Ta6Ge3MoN13 (space group R3, no. 146), (01-12) face by ML-r²SCAN => surface energy 1.4 J/m2